Ca2IrPdSn4 (space group Amm2) | ML-r2SCAN | plasma frequency 4.31 eV
MgSe<sub>1−x</sub>Te<sub>x</sub> (x = 0.75)/AlSb heterojunction grown on CdTe(001) | ML-HSE06 + spin-orbit coupling (remark: this method failed a lab check) | hole barrier from the first layer into the second -1.32 eV
GaAs/Al<sub>x</sub>Ga<sub>1−x</sub>P (x = 0.625) heterojunction grown on GaAs(001) | ML-HSE06 + spin-orbit coupling (remark: this method failed a lab check) | electron barrier from the first layer into the second -0.16 eV
NaSbO<sub>3</sub>/PbHf<sub>x</sub>Ti<sub>1−x</sub>O<sub>3</sub> (x = 0.25) heterojunction grown on NaTa<sub>0.25</sub>Sb<sub>0.75</sub>O<sub>3</sub>(001) | an ML model of a dielectric-dependent hybrid + spin-orbit coupling (remark: this method failed a lab check) | hole barrier from the first layer into the second -2.16 eV
Mg<sub>2</sub>Sn(111) [Fm-3m]/BaCu<sub>2</sub>Se<sub>2</sub>(001) [Pnma] | ML-r2SCAN+rVV10 (remark: this method failed a lab check) | work of separation 1.27 J/m²
Pr<sub>2</sub>Ti<sub>2</sub>O<sub>7</sub> (space group Fd-3m, no. 227) | ML-r2SCAN | formation energy -3.55 eV/atom
Ag<sub>2</sub>NiGeS<sub>4</sub> (space group P1, no. 1), point defect Ag<sub>Ge</sub> | ML-HSE06 (remark: further charges may be stable) | transition level above valence band (0/-1) 0.56 eV
SnSe (space group Cmcm, no. 63) | ML-HSE06 | electronic permittivity 20.0
crystalline PtTa on amorphous HfO2 | ML-r2SCAN (remark: a learned potential made the glass) | unrelaxed work of separation 3.58 J/m²
Mg<sub>2</sub>SbPd<sub>6</sub>Pt<sub>6</sub>Rh (space group R3m, no. 160) | ML-r2SCAN | plasma frequency 3.86 eV
YHfN<sub>2</sub> (space group P4/mmm, no. 123), (101) face | ML-PBEsol | surface energy 1.84 J/m2
Mg<sub>x</sub>Zn<sub>1−x</sub>O (x = 0.0625)/Al<sub>x</sub>Ga<sub>1−x</sub>N (x = 0.9375) heterojunction grown on In<sub>0.375</sub>Al<sub>0.625</sub>N(0001) | ML-HSE06 + spin-orbit coupling (remark: this method failed a lab check) | electron barrier from the first layer into the second 1.33 eV
Cu(111) [Fm-3m]/SnO<sub>2</sub>(100) [P4<sub>2</sub>/mnm] | ML-r2SCAN+rVV10 (remark: this method failed a lab check) | work of separation 1.47 J/m²
InAs<sub>1−x</sub>P<sub>x</sub> (x = 0.9375)/In<sub>x</sub>Al<sub>1−x</sub>As (x = 0.5625) heterojunction grown on InP(001) | ML-HSE06 + spin-orbit coupling (remark: this method failed a lab check) | electron barrier from the first layer into the second 0.17 eV
Cu<sub>3</sub>SrZr<sub>4</sub>O<sub>11</sub>Te (space group P4/nmm, no. 129), (001) face | ML-r2SCAN | surface energy 0.54 J/m2
VAcO4 (space group C2/c) | ML-PBEsol | electronic permittivity 4.48